Estimates, from a fitted model

Columns: ML-estimated band gap [electronvolts]; ML-estimated bulk modulus [GPa]; ML-estimated melting point [K]
K8HfP4 = 1.3 21 1100
In32Ir6Se21 = 0.9 58 1200
Ca0.94La0.06SnO3 = 4.7 170 2200
Y2Se0.2S2.8 (Pnma) = 2.8 75 1900
GdAl3Cl12 = 5.8 15 560
La3GaO6 = 5.1 120 2200
thallium oxychloride (TlOCl) = 2.3 42 890
Rb2BaGeS4 = 3.7 25 1300
Nb0.1Eu0.9HgSnS4 = 2.1 40 1100
Ta0.3Nb0.7AgSe3 = 0.57 68 1300
K2Sn2IBr5 = 2.4 14 600
SrGd2CuO5 = 2.3 130 2200
BaK2Se4Si = 3.3 23 1200
Tm2S9Ge3 = 2.6 40 1200
Mg0.33Zn0.5S0.67Se0.5 = 2.5 54 1200
BaFeCoO4 = 1.6 90 1700